Estimates for ideal, clean interfaces

SrMg2N2(0001) (P-3m1) covered by BaCO3(001) (Pnma) | estimated r²SCAN+rVV10 | separation work 0.73 J/m2
ThRh3(100) (Pm-3m) covered by YSe(100) (Fm-3m) | estimated r²SCAN+rVV10 | separation work 3.13 J/m2
Pm-3m RuAl(110) on I4/mmm WSi2(101) | estimated r²SCAN+rVV10 | separation work 4.15 J/m2
Co2MnGe(111) (Fm-3m) covered by ZrPtGe(001) (Pnma) | estimated r²SCAN+rVV10 | separation work 4.6 J/m2
ZrB2(0001) (P6/mmm) covered by Zr5Te6(10-10) (P-3m1) | estimated r²SCAN+rVV10 | separation work 2.53 J/m2
Cu3Au(111)/Pb-terminated PbTiO3(100) | estimated r²SCAN+rVV10 (remark: this method failed a lab check: a work of adhesion's change between two substrates) | ideal work of separation (W_sep) 0.75 J/m2
LaAsTe(101) (Pnma) covered by FeCo(110) (Pm-3m) | estimated r²SCAN+rVV10 (remark: this method failed a lab check: work of separation) | separation work 1.44 J/m2
Ir(111)/Ti-terminated Ti2SC(0001) | estimated r²SCAN+rVV10 (remark: this method has passed no lab check, and failed one on pairs that react) | ideal work of separation (W_sep) 5.93 J/m2